Machine-learning estimates, not calculations

At the ML-estimated r2SCAN+rVV10 level, a fcc Pb(111)/hexagonal MoSe2(0001) stack (remark: this method failed a lab check: work of separation) shows a work of separation per unit area of 0.5 J m-2. At the ML-estimated r2SCAN+rVV10 level, a bcc V(110)/monoclinic Co2Al9(011) stack shows a work of separation per unit area of 4 J m-2. At the ML-estimated r2SCAN+rVV10 level, Zn(0001) on a Ti-terminated PbTiO3(100) (tetragonal perovskite type) substrate (remark: this method failed a lab check: a work of adhesion's change between two substrates) shows an interface separation energy of 0.7 J m-2. At the ML-estimated r2SCAN+rVV10 level, an α-Pt2Si(100)/orthorhombic LaInO3(100) stack (remark: this method failed a lab check: work of separation) shows a work of separation per unit area of 1.6 J m-2. According to ML-estimated r2SCAN+rVV10, a hexagonal Tc(10-11)/rhombohedral MgCN2(11-20) stack (remark: this method failed a lab check: work of separation) has a work of separation per unit area of 1.3 J m-2. According to ML-estimated r2SCAN+rVV10, P-3m1 Ta2C(01-11) on I-42d CuAlTe2(103) (remark: this method failed a lab check: work of separation) has a work of separation per unit area of 2 J m-2. According to ML-estimated r2SCAN+rVV10, a hexagonal Ta2GaC(0001)/rhombohedral Bi(0001) stack has a work of separation per unit area of 1.6 J m-2. According to ML-estimated r2SCAN+rVV10, Fm-3m KCl(110) on Fm-3m Xe(110) has a work of separation per unit area of 0.1 J m-2. At the ML-estimated r2SCAN+rVV10 level, P63mc MgTe(10-10) on P-3m1 MgBr2(0001) shows a work of separation per unit area of 0.1 J m-2. At the ML-estimated r2SCAN+rVV10 level, Fm-3m ScAs(100) on Fm-3m Ca(100) shows a work of separation per unit area of 1.3 J m-2. At the ML-estimated r2SCAN+rVV10 level, a trigonal CaZn2As2(0001)/rhombohedral AlF3(01-12) stack shows a work of separation per unit area of 0.3 J m-2. At the ML-estimated r2SCAN+rVV10 level, a hexagonal NbN(10-10)/tetragonal Th2N2Te(101) stack (remark: this method failed a lab check: work of separation) shows a work of separation per unit area of 1.1 J m-2. At the ML-estimated r2SCAN+rVV10 level, an orthorhombic Cs2S3(010)/cubic Si(110) stack shows a work of separation per unit area of 0.5 J m-2. According to ML-estimated r2SCAN+rVV10, a hcp Lu(10-10)/trigonal CaMg2As2(0001) stack (remark: this method failed a lab check: work of separation) has a work of separation per unit area of 1.7 J m-2. At the ML-estimated r2SCAN+rVV10 level, TiAl(101) on a WSi-terminated W5Si3(110) (W5Si3 type) substrate (remark: this method has passed no lab check, and failed one on pairs that react) shows an interface separation energy of 4.1 J m-2. According to ML-estimated r2SCAN+rVV10, a cubic TmAu(111)/TiSi2(010) [Cmcm] stack has a work of separation per unit area of 2.8 J m-2. At the ML-estimated r2SCAN+rVV10 level, Pa-3 MgTe2(100) on Fm-3m KI(100) shows a work of separation per unit area of 0.3 J m-2. At the ML-estimated r2SCAN+rVV10 level, a tetragonal AlGaAs2(112) [zincblende (110)]/orthorhombic Bi2TeO5(100) stack shows a work of separation per unit area of 0.6 J m-2. At the ML-estimated r2SCAN+rVV10 level, a rock-salt NaI(100)/rhombohedral BaGeF6(10-10) stack shows a work of separation per unit area of 0.2 J m-2. At the ML-estimated r2SCAN+rVV10 level, Fm-3m HoS(100) on P4/nmm LaCuOS(001) (remark: this method failed a lab check: work of separation) shows a work of separation per unit area of 1.9 J m-2. According to ML-estimated r2SCAN+rVV10, Mg(0001) on MoO2(−101) (tugarinovite structure) (remark: this method has passed no lab check, and failed one on pairs that react) has an interface separation energy of 2.1 J m-2. According to ML-estimated r2SCAN+rVV10, P21/m Ir4Si5(10-1) on F-43m AlSb(110) (remark: this method failed a lab check: work of separation) has a work of separation per unit area of 1.5 J m-2. According to ML-estimated r2SCAN+rVV10, Fm-3m CoSi2(111) on P63/mmc Mg(10-10) has a work of separation per unit area of 2 J m-2. At the ML-estimated r2SCAN+rVV10 level, a monoclinic Pb2O3(10-2)/orthorhombic PbZrO3(011) stack shows a work of separation per unit area of 1 J m-2. At the ML-estimated r2SCAN+rVV10 level, R-3m NaHoS2(10-14) on P4/nmm AgLaOS(102) shows a work of separation per unit area of 1 J m-2. At the ML-estimated r2SCAN+rVV10 level, P-1 HfZrO4(001) [baddeleyite (001)] on Cmc21 Rb2S3(010) shows a work of separation per unit area of 1 J m-2. According to ML-estimated r2SCAN+rVV10, a cubic LaZn(111)/tetragonal MgF2(101) stack (remark: this method failed a lab check: work of separation) has a work of separation per unit area of 0.8 J m-2. At the ML-estimated r2SCAN+rVV10 level, a tetragonal CoPt(001)/FeB-type ZrGe(110) stack shows a work of separation per unit area of 3.9 J m-2. According to ML-estimated r2SCAN+rVV10, a cubic Fe(111)/hexagonal NbN(10-10) stack has a work of separation per unit area of 2.9 J m-2. According to ML-estimated r2SCAN+rVV10, a cubic DyH2(111)/trigonal Ac2O3(01-11) stack (remark: this method failed a lab check: work of separation) has a work of separation per unit area of 0.9 J m-2. According to ML-estimated r2SCAN+rVV10, a tetragonal BaS3(001)/rhombohedral RbTmS2(0001) stack has a work of separation per unit area of 0.3 J m-2. According to ML-estimated r2SCAN+rVV10, Pm-3m LaCd(111) on Pm-3n Cr3Si(111) has a work of separation per unit area of 2.9 J m-2.